Surrogate-model predictions

When the NiSb(10-10)/PrH2(111) interface is calculated with ML-estimated r²SCAN+rVV10, the ideal work of separation is 1.42 J/m2.
We ran ML-estimated r²SCAN+rVV10 on the TiSi(001)/LiGa(111) interface and found that its ideal work of separation is 1.54 J/m2.
We ran ML-estimated r²SCAN+rVV10 on the VTc(110)/CaSe(100) interface (remark: this method failed a lab check: work of separation) and found that its ideal work of separation is 1.31 J/m2.
We ran ML-estimated r²SCAN+rVV10 on the Pt(111)/Tm(10-10) interface and found that its ideal work of separation is 5.26 J/m2.
When the InTe(110)/Cu2CdGeTe4(110) interface is calculated with ML-estimated r²SCAN+rVV10 (remark: this method failed a lab check: work of separation), the ideal work of separation is 0.65 J/m2.
When the V2AlC(0001)/Co3O4(111) interface is calculated with ML-estimated r²SCAN+rVV10 (remark: this method failed a lab check: work of separation), the ideal work of separation is 4.59 J/m2.
We ran ML-estimated r²SCAN+rVV10 on the MgAg(110)/Ra(110) interface and found that its ideal work of separation is 1.14 J/m2.
We ran ML-estimated r²SCAN+rVV10 on P42/mnm RuO2(110) on F-43m ZnTe(110) (remark: this method failed a lab check: work of separation) and found that its ideal work of separation is 0.68 J/m2.
We ran ML-estimated r²SCAN+rVV10 on Fd-3m TiW(100) [bcc (100)] on F-43m CdTe(110) (remark: this method failed a lab check: work of separation) and found that its ideal work of separation is 1.82 J/m2.
When the ZrSi2(021)/TlAgTe(100) interface is calculated with ML-estimated r²SCAN+rVV10 (remark: this method failed a lab check: work of separation), the ideal work of separation is 0.93 J/m2.
We ran ML-estimated r²SCAN+rVV10 on the Sc5Ge3(10-10)/Hf5Al3N(10-10) interface and found that its ideal work of separation is 3.7 J/m2.
We ran ML-estimated r²SCAN+rVV10 on the Ti3O(0001)/PrN(100) interface (remark: this method failed a lab check: work of separation) and found that its ideal work of separation is 2.7 J/m2.
We ran ML-estimated r²SCAN+rVV10 on the NiB(110)/CaTi2O4(001) interface and found that its ideal work of separation is 2.01 J/m2.
We ran ML-estimated r²SCAN+rVV10 on the HfB12(110)/ZrSiSe(001) interface and found that its ideal work of separation is 1.12 J/m2.
When the B6O(01-12)/rhombohedral Al2O3(11-23) interface is calculated with ML-estimated r²SCAN+rVV10, the ideal work of separation is 1.8 J/m2.
When the LaS(100)/HoTe(100) interface is calculated with ML-estimated r²SCAN+rVV10, the ideal work of separation is 1.31 J/m2.
When C2/m TaSb2(001) on P63/mmc GaS(0001) is calculated with ML-estimated r²SCAN+rVV10 (remark: this method failed a lab check: work of separation), the ideal work of separation is 0.78 J/m2.
When the InSbS3(001)/AlN(10-10) interface is calculated with ML-estimated r²SCAN+rVV10, the ideal work of separation is 0.99 J/m2.
When the YbHg(110)/MgTiO3(10-14) interface is calculated with ML-estimated r²SCAN+rVV10 (remark: this method failed a lab check: work of separation), the ideal work of separation is 1.56 J/m2.
When the YB2(10-10)/Co2FeSi(111) interface is calculated with ML-estimated r²SCAN+rVV10, the ideal work of separation is 6.28 J/m2.
We ran ML-estimated r²SCAN+rVV10 on P-3m1 Ag2F(10-10) on F-43m CdTe(100) (remark: this method failed a lab check: work of separation) and found that its ideal work of separation is 0.88 J/m2.
When the Ru7B3(0001)/Cu(100) interface is calculated with ML-estimated r²SCAN+rVV10, the ideal work of separation is 3.83 J/m2.
When the MgPd(110)/Fe4N(100) interface is calculated with ML-estimated r²SCAN+rVV10, the ideal work of separation is 2.82 J/m2.
We ran ML-estimated r²SCAN+rVV10 on the Nb(110)/TaN-terminated ε-TaN-structured TaN(11−21) interface (remark: this method has passed no lab check, and failed one on pairs that react) and found that its ideal work of separation is 3.94 J/m2.
When the CaTi2O4(001)/ScTaO4(010) interface is calculated with ML-estimated r²SCAN+rVV10 (remark: this method failed a lab check: work of separation), the ideal work of separation is 1.65 J/m2.
When the RbLaO2(10-14)/ScPtSb(110) interface is calculated with ML-estimated r²SCAN+rVV10, the ideal work of separation is 0.84 J/m2.
When P63/mcm Ta5N6(0001) on Cmcm ZrGe2(010) is calculated with ML-estimated r²SCAN+rVV10, the ideal work of separation is 2.94 J/m2.
We ran ML-estimated r²SCAN+rVV10 on the V2AlC(0001)/GeSe(100) interface (remark: this method failed a lab check: work of separation) and found that its ideal work of separation is 2.86 J/m2.
We ran ML-estimated r²SCAN+rVV10 on the Y2BiO2(103)/HfB12(100) interface and found that its ideal work of separation is 1.75 J/m2.
We ran ML-estimated r²SCAN+rVV10 on the NiAs(10-11)/MoSi2(101) interface and found that its ideal work of separation is 2.72 J/m2.
We ran ML-estimated r²SCAN+rVV10 on the Zn(0001)/VSi-terminated V3Si(001) interface (remark: this method has passed no lab check, and failed one on pairs that react) and found that its ideal work of separation is 2.75 J/m2.
When I-42m Cu2CdGeTe4(001) on Ima2 Ba2In2O5(100) is calculated with ML-estimated r²SCAN+rVV10, the ideal work of separation is 2.01 J/m2.